README: all listed values are machine-learned estimates of what the stated method would give and should not be cited as calculations or measurements. Some random noise has been added.

We report the ML-predicted r2SCAN+rVV10 relaxed interfacial work of separation for Rh(111) on MgO(110) (rock salt structure) with Al impurities at 2.4e14 cm⁻² trapped beneath the film (remark: this method failed a lab check: a work of adhesion's change between two substrates) as 2.8 J/m2.
Evaluating the work of adhesion (energy per area to part the interface into relaxed surfaces, leaving the impurity where the energy is lower) for the In(101)/C-ended W2C(110) (ζ-Fe2N structure) junction incorporating 0.44 ML of Cl (remark: this method has passed no lab check, and failed one on pairs that react) with ML-predicted r2SCAN+rVV10 gives 0.8 J/m².
The table lists the ML-predicted r2SCAN+rVV10 relaxed interfacial work of separation for La2SiO5(-101) (X1 oxyorthosilicate structure) coated with Rh(001), with O at a coverage of 0.20 ML at the boundary (remark: this method failed a lab check: a work of adhesion's change between two substrates) as 1.38 J/m².
The ML-predicted r2SCAN data give the impurity-modified work of separation for the W(110)/SiO2(111) (α-cristobalite structure) interface after the addition of 5.7 Cr atoms per square nanometre (remark: not checked against measurements) as 1.39 J/m2.
Based on ML-predicted r2SCAN+rVV10, the relaxed separation energy per unit area for CaO(110) (rock salt structure) covered first with S at an areal density of 11.6 nm^-2 and then with Pd(111) (remark: this method failed a lab check: a work of adhesion's change between two substrates) is estimated at 1.2 J/m².
Result for the Ru(0001)-on-molybdite-type MoO3(100) interface carrying Si at a coverage of 0.56 ML (remark: this method failed a lab check: a work of adhesion's change between two substrates), ML-predicted r2SCAN+rVV10 level, relaxed work of separation: about 2.1 J/m2.
ML-predicted r2SCAN+rVV10 predicts the relaxed separation energy per unit area for M′-fergusonite-type YTaO4(010) coated with Ir(111), with F impurities at 5.0e14 cm⁻² at the boundary (remark: this method failed a lab check: a work of adhesion's change between two substrates) to be 1.4 J/m².
Method: ML-predicted r2SCAN+rVV10; property: work of separation after relaxation; structure: the TiN(001)/pseudobrookite-type Ta3N5(110) interface with C at an areal density of 3.6 nm^-2 (remark: this method failed its lab check); value: 1.3 J/m².
Q: What is the ML-predicted r2SCAN+rVV10 relaxed separation energy per unit area for the Pt(001)/Re-ended ReB2(0001) (rhenium diboride structure) interface with 0.18 ML of Si (remark: this method has passed no lab check, and failed one on pairs that react)? A: 5.40 J/m².
The ML-predicted r2SCAN result for the work of separation (relaxed, with the impurity staying on whichever surface gives the lower energy) of an overlayer of Sb(0001) on ZnO(10-10) (wurtzite structure) with an amount of O equivalent to 1.33 ML at the buried interface (remark: not checked against measurements) is 0.18 J/m2.
Estimated relaxed interfacial work of separation for the Sb(0001)/TaN-ended ε-Fe2N-type Ta2N(-12-11) stack with N impurities at 9.8e14 cm⁻² between the layers (remark: not checked against measurements) (ML-predicted r2SCAN): 0.1 J/m².
The predicted relaxed work of adhesion for Sn(100) in contact with PtSi(111) (MnP structure) across an interface containing 10.5 Si atoms per square nanometre (remark: not checked against measurements), using ML-predicted r2SCAN, is about 0.68 J/m2.
For Ag(111)/Ta-ended TaB2(0001) (aluminium diboride structure) with 6.9e14 atoms/cm² of H between film and substrate (remark: this method has passed no lab check, and failed one on pairs that react), ML-predicted r2SCAN+rVV10 gives the work of adhesion (energy per area to part the interface into relaxed surfaces, leaving the impurity where the energy is lower) as 2.5 J/m².
Result for a layer of Pb(001) on a substrate of lithium niobate-type LiNbO3(11-20) with 3.7 Cl atoms per square nanometre sandwiched between them (remark: not checked against measurements), ML-predicted r2SCAN level, work of separation: about 0.51 J/m².
Evaluating the relaxed separation work (lower of the values for leaving the impurity on the film or on the substrate) for W2C(111) (ζ-Fe2N structure) covered first with 3.1 atoms of P per square nanometre and then with Pd(001) (remark: this method has passed no lab check, and failed one on pairs that react) with ML-predicted r2SCAN+rVV10 gives 3.6 J/m2.
Within the ML-predicted r2SCAN approximation, the relaxed work of separation for an overlayer of CuAu(101) on rock salt-type LiF(001) with 7.6e14 atoms/cm² of Cl at the buried interface (remark: not checked against measurements) takes the value 0.0 J/m².
In this work, the relaxed separation work for the Re(0001)/ζ-Fe2N-type Mo2C(111) interface after the addition of an amount of N equivalent to 1/2 ML (remark: not checked against measurements) at the ML-predicted r2SCAN level is 2.44 J/m².
In this work, the relaxed separation work for FeB-type TiSi(110) covered first with an amount of Cl equivalent to 0.77 ML and then with Au(001) (remark: this method has passed no lab check, and failed one on pairs that react) at the ML-predicted r2SCAN+rVV10 level is 0.45 J/m2.
